Estimates, from a fitted model

For each compound: ML-estimated direct gap [eV]; ML-estimated bulk modulus K [GPa]; ML-estimated formation energy [eV atom⁻¹]; ML-estimated electronic dielectric constant; ML-estimated thermal expansion coefficient [10⁻⁶/K]
Te2H2SnN2C2Cl2 (P212121, orthorhombic): 2.6 11.5 -0.14 4.2 25.0
YSI: 3.7 23.0 -2.09 4.6 17.5
SrPdPSe3: 2.0 38.3 -0.95 6.8 15.3
LiSm3PbS6: 2.4 61 -1.89 7.1 14.2
ZrPCl: 1.8 32.0 -1.68 7.2 15.5
Ba2NdAl3S8: 3.8 41.2 -1.92 4.7 12.0
KInO2: 4.4 98 -1.87 3.5 13.7
V4TeO12: 2.4 59 -2.10 5.3 12.9